At the ML-r²SCAN+D4 level, P₄Se₁₀ (space group Cc) shows a modulus of rigidity of 6 GPa.
According to ML-r2SCAN meta-GGA, Nb3Pt on InAlAs2(110) has an energy per unit interface area of 0.9 J/m2.